Surrogate-model predictions

Within ML-r²SCAN+rVV10, cubic ThO$_2$ (110) grown on orthorhombic Bi$_2$GeO$_5$ (100) is found to have a work of separation W$_{sep}$ of 1.2 J/m2.